compound	symmetry	method	result
CaB2TeO6	R-3	ML-r²SCAN	enthalpy of formation -2.28 eV atom⁻¹
amorphous Ga83Al17 oxynitride with 19% N	-	an ML model of a learned potential	density (d) 4.15 g cm⁻³